{"compound": "PtSi3As2", "space_group": "P1, triclinic", "system": "point defect P_As, at the allowed chemical potentials that minimize its formation energy", "method": "ML-r2SCAN with HSE06 band edges", "remark": "further charges may be stable", "E_form (E_F at midgap) [eV]": 0.03}